Estimated by a model fitted to DFT

formula  symmetry  case  theory  remark  result
Si  Fd-3m  Br migration by the interstitial mechanism, diamond-cubic, charge +3  estimated r²SCAN  -  migration barrier 2.04 eV
zinc-blende Si$_{0.5}$Ge$_{0.5}$  -  In$_\text{Ge}$–Ca$_\text{Si}$ center, an ordered alloy  ML-estimated HSE  shallow levels aren't counted  trap level E$_{t}$ − E$_{v}$ (0/+1) 0.01 eV
CuAu-I ordered InGaAs2  P-4m2  Ba on Ga's site next to Zn on Ga's site, an ordered alloy  ML-predicted HSE  shallow levels aren't counted  trap level E$_{t}$ − E$_{v}$ (0/+1) 0.05 eV
m-hafnium oxide  -  Li$_\text{Hf}$–Ca$_\text{Hf}$ center  ML-HSE  -  pair binding energy (Ca$_\text{Hf}$ (q = -2) + Li$_\text{Hf}$ (q = 0) → (Ca$_\text{Hf}$-Li$_\text{Hf}$) (q = -2), positive = bound) 1.07 eV
antiferrodistortive strontium titanate  -  Ga$_\text{O}$–Al$_\text{Sr}$ center  ML-HSE  -  pair binding energy (Al$_\text{Sr}$ (q = +1) + Ga$_\text{O}$ (q = +1) → (Al$_\text{Sr}$-Ga$_\text{O}$) (q = +2), positive = bound) 1.11 eV
wurtzite beryllium oxide  -  diffusion of the Ti$_\text{Be}$-Vac$_\text{Be}$ complex, net charge 0  ML-estimated r²SCAN  -  migration barrier 2.4 eV
SiC  F-43m  In migration by the vacancy mechanism, 3C, on C's site, paired with a vacancy of C, charge -1  surrogate r²SCAN  -  migration barrier 6.04 eV
zinc-blende boron arsenide  -  Cr$_\text{i}$ migration, net charge 0  estimated r²SCAN  -  migration barrier 2.26 eV
baddeleyite (zirconia)  -  K$_\text{i}$–Ti$_\text{Zr}$ center  ML-estimated HSE  shallow levels aren't counted  trap depth E$_{c}$ − E$_{t}$ (−1/0) 0.37 eV
zircon-type ZrSiO$_{4}$  -  Mg$_\text{Si}$–Ga$_\text{Si}$ center  ML-HSE  -  pair binding energy (Ga$_\text{Si}$ (q = 0) + Mg$_\text{Si}$ (q = +1) → (Ga$_\text{Si}$-Mg$_\text{Si}$) (q = +1), positive = bound) 0.66 eV
zircon-type hafnium silicate  -  Nb$_\text{Si}$–In$_\text{Si}$ center  ML-predicted HSE  shallow levels aren't counted  trap level E$_{t}$ − E$_{v}$ (0/+1) 0.56 eV
beta-gallium oxide  -  N$_\text{i}$–Li$_\text{i}$ center  ML-predicted HSE  -  pair binding energy (Li$_\text{i}$ (q = +1) + N$_\text{i}$ (q = 0) → (Li$_\text{i}$-N$_\text{i}$) (q = +1), positive = bound) 0.26 eV
wurtzite GaN  P63mc  In on Ga's site next to interstitial Mn  ML-HSE  -  pair binding energy (In$_\text{Ga}$ (q = 0) + Mn$_\text{i}$ (q = +1) → (In$_\text{Ga}$-Mn$_\text{i}$) (q = +1), positive = bound) 0.1 eV
h-BN  P63/mmc  Sr on B's site next to interstitial Mn  surrogate HSE  -  pair binding energy (Fermi level at the conduction band minimum, positive = bound) 2.15 eV
anatase titanium dioxide  -  F$_\text{i}$ migration, singly positive  ML-r²SCAN  -  migration barrier 1.51 eV
HfZrO4  Pc  Ga on Zr's site next to P on O's site, an ordered alloy  ML-predicted HSE  -  pair binding energy (Ga$_\text{Zr}$ (q = -1) + P$_\text{O}$ (q = +5) → (Ga$_\text{Zr}$-P$_\text{O}$) (q = +4), positive = bound) 2.89 eV
rock-salt titanium carbide  -  diffusion of the Cr$_\text{Ti}$-Vac$_\text{Ti}$ complex  ML-r²SCAN  -  migration barrier 5.33 eV
platinum (Pt)  -  diffusion of the As$_\text{Pt}$-Vac$_\text{Pt}$ complex  ML-predicted r²SCAN  -  migration barrier 0.98 eV
cuprite (cuprous oxide)  -  C$_\text{i}$–Al$_\text{Cu}$ center  estimated HSE  shallow levels aren't counted  trap level E$_{t}$ − E$_{v}$ (0/+1) 0.79 eV
gallium arsenide (GaAs)  -  Mg$_\text{Ga}$–Lu$_\text{Ga}$ center  surrogate HSE  -  pair binding energy (neutral pair from neutral constituents, positive = bound) 0 eV
hexagonal germanium dioxide  -  Te$_\text{O}$–S$_\text{O}$ center  ML-estimated HSE  shallow levels aren't counted  trap level E$_{t}$ − E$_{v}$ (0/+1) 2.18 eV
cubic yttrium oxide  -  Cu$_\text{i}$–Na$_\text{Y}$ center  surrogate HSE  -  pair binding energy (Na$_\text{Y}$ (q = -1) + Cu$_\text{i}$ (q = +2) → (Na$_\text{Y}$-Cu$_\text{i}$) (q = +1), positive = bound) 1.99 eV
aluminum nitride (AlN)  -  P$_\text{N}$–P$_\text{N}$ center  estimated HSE  shallow levels aren't counted  donor ionization energy (0/+1) 4.05 eV
β-silicon nitride  -  P$_\text{i}$ migration, net charge 0  ML-predicted r²SCAN  -  migration barrier 0.62 eV
IGZO (InGaZnO$_{4}$)  P2/m  F$_\text{i}$–Mn$_\text{Ga}$ center, an ordered alloy  ML-predicted HSE  -  pair binding energy (Fermi level at the conduction band minimum, positive = bound) 0.28 eV
α-quartz silica  P3$_{2}$21  Zn$_\text{Si}$–Mg$_\text{Si}$ center  ML-predicted HSE  shallow levels aren't counted  trap level E$_{t}$ − E$_{v}$ (−3/−2) 4.51 eV
disilicon dinitride oxide (Si$_{2}$N$_{2}$O)  Cmc2$_{1}$  Na$_\text{i}$–Sb$_\text{Si}$ center  ML-estimated HSE  -  pair binding energy (Sb$_\text{Si}$ (q = -1) + Na$_\text{i}$ (q = -1) → (Sb$_\text{Si}$-Na$_\text{i}$) (q = -2), positive = bound) 1.55 eV
Nb  Im-3m  O migration by the vacancy mechanism, bcc, on Nb's site, paired with a vacancy of Nb  surrogate r²SCAN  -  migration barrier 1.07 eV
Al2O3  C2/m  Re migration by the interstitial mechanism, θ-phase, charge +2  ML-HSE  -  migration barrier 1.38 eV
2H-tungsten diselenide  P6$_{3}$/mmc  Nb$_\text{W}$–Ba$_\text{W}$ center  ML-estimated HSE  -  pair binding energy (neutral pair from neutral constituents, positive = bound) 0.83 eV
rhombohedral yttrium oxyfluoride  -  Fe$_\text{i}$ migration, net charge 0  ML-estimated r²SCAN  -  migration barrier 1.24 eV
bixbyite In2O3  Ia-3  W on In's site next to interstitial Fe  ML-HSE  shallow levels aren't counted  trap level E$_{t}$ − E$_{v}$ (+4/+5) 1.22 eV